Estimated by a model fitted to DFT

estimated r2SCAN+rVV10 gives the Hf (0001)/O-terminated PtCoO<sub>2</sub> (0001) (delafossite type) interface (remark: this method has passed no lab check, and failed one on pairs that react) a work of separation (WoS) of 5.9 J m-2. estimated r2SCAN+rVV10 predicts that rock-salt InTe (111) covered by hexagonal Hf<sub>5</sub>Ge<sub>3</sub> (0001) has a work of interfacial separation of 2.9 J m-2.